Machine-learning estimates, not calculations

## ZrW2 (110)/Ag (100) interface
ML-predicted r2SCAN+rVV10 results
ideal work of separation (W_sep): 3.02 J m-2

## Cmcm MgTi2O5(001) on P4/nmm CaHCl(001)
ML-predicted r2SCAN+rVV10 results
ideal work of separation (W_sep): 0.28 J m-2

## Fm-3m CaO(100) on R-3m KPrTe2(0001)
ML-predicted r2SCAN+rVV10 results
ideal work of separation (W_sep): 0.26 J m-2

## YZn (110)/TlBr (110) interface
ML-predicted r2SCAN+rVV10 results
remark: this method failed a lab check: work of separation
ideal work of separation (W_sep): 1.16 J m-2

## R-3m CaCN2(01-12) on I-42m Ag2ZnSnS4(001)
ML-predicted r2SCAN+rVV10 results
ideal work of separation (W_sep): 0.55 J m-2

## PtAs2 (100)/CaSe (100) interface
ML-predicted r2SCAN+rVV10 results
ideal work of separation (W_sep): 0.58 J m-2

## Pm-3m AuZn(110) on P63/mmc C(0001)
ML-predicted r2SCAN+rVV10 results
ideal work of separation (W_sep): 0.44 J m-2

## GaSb (110)/Sc2S3 (001) interface
ML-predicted r2SCAN+rVV10 results
ideal work of separation (W_sep): 0.41 J m-2

## YCu5 (0001)/Ge2As2Te5 (0001) interface
ML-predicted r2SCAN+rVV10 results
remark: this method failed a lab check: work of separation
ideal work of separation (W_sep): 1.47 J m-2

## SrMg2N2 (0001)/RuAs2 (001) interface
ML-predicted r2SCAN+rVV10 results
ideal work of separation (W_sep): 1.5 J m-2

## Ag2BaS2 (10-11)/InP (100) interface
ML-predicted r2SCAN+rVV10 results
ideal work of separation (W_sep): 0.9 J m-2

## P42/n Zr3Si(100) on Cmc21 Cs2S3(010)
ML-predicted r2SCAN+rVV10 results
remark: this method failed a lab check: work of separation
ideal work of separation (W_sep): 1.43 J m-2